crystal; theory; remark; hole barrier from the first layer into the second [eV]
interface of InAsP (P fraction 0.8125) with InAlAs (In fraction 0.75), coherently strained to (001)-oriented InP; ML-HSE06 + spin-orbit coupling; this method failed a lab check; -0.27
interface of InGaP (In fraction 0.5) with AlGaAs (Al fraction 0.875), coherently strained to (001)-oriented In₀.₃₇₅Al₀.₆₂₅P; ML-HSE06 + spin-orbit coupling; this method failed a lab check; 0.00
interface of GaAsSb (Sb fraction 0.3125) with ZnCdSe (Zn fraction 0.75), coherently strained to (110)-oriented InP; ML-HSE06 + spin-orbit coupling; this method failed a lab check; 1.22
interface of Ge with AlGaAs (Al fraction 0.6875), coherently strained to (001)-oriented In₀.₁₂₅Ga₀.₈₇₅As; ML-HSE06 + spin-orbit coupling; this method failed a lab check; 1.00
interface of AlGaAs (Al fraction 0.8125) with In₀.₂₅Ga₀.₇₅As₀.₃₇₅P₀.₆₂₅, coherently strained to (110)-oriented Ge; ML-HSE06 + spin-orbit coupling; this method failed a lab check; -0.20
interface of AlGaAs (Al fraction 0.4375) with InAlP (In fraction 0.125), coherently strained to (110)-oriented GaAs; ML-HSE06 + spin-orbit coupling; this method failed a lab check; 0.63
interface of In₀.₂₅Al₀.₇₅As₀.₆₈₇₅P₀.₃₁₂₅ with InAlP (In fraction 0.3125), coherently strained to (001)-oriented GaP; ML-HSE06 + spin-orbit coupling; this method failed a lab check; 0.45
interface of Al₀.₃₇₅Ga₀.₆₂₅As₀.₈₁₂₅Sb₀.₁₈₇₅ with GaAsP (P fraction 0.125), coherently strained to (001)-oriented In₀.₃₁₂₅Ga₀.₆₈₇₅As; ML-HSE06 + spin-orbit coupling; this method failed a lab check; -0.05
interface of AlAsSb (Sb fraction 0.0625) with ZnCdS (Zn fraction 0.5), coherently strained to (001)-oriented GaAs; ML-HSE06 + spin-orbit coupling; this method failed a lab check; 1.27
interface of InGaAs (In fraction 0.75) with InGaSb (In fraction 0.0625), coherently strained to (001)-oriented InP; ML-HSE06 + spin-orbit coupling; this method failed a lab check; -0.80
interface of ZnSeTe (Te fraction 0.125) with GaAs, coherently strained to (001)-oriented GaAs; ML-HSE06 + spin-orbit coupling; this method failed a lab check; -0.64
interface of ZnCdSe (Zn fraction 0.5) with CdS, coherently strained to (001)-oriented InP; ML-HSE06 + spin-orbit coupling; this method failed a lab check; 0.56
interface of AlSb with GaAsP (P fraction 0.0625), coherently strained to (001)-oriented In₀.₃₇₅Al₀.₆₂₅As; ML-HSE06 + spin-orbit coupling; this method failed a lab check; 0.37
interface of HgMgS (Hg fraction 0.0625) with GaAs, coherently strained to (001)-oriented GaSb; ML-HSE06 + spin-orbit coupling; this method failed a lab check; -1.98
interface of GaAs with InAs, coherently strained to (001)-oriented InAs; ML-HSE06 + spin-orbit coupling; this method failed a lab check; 0.32
interface of GaSb with InGaP (In fraction 0.6875), coherently strained to (001)-oriented InAs; ML-HSE06 + spin-orbit coupling; this method failed a lab check; 0.72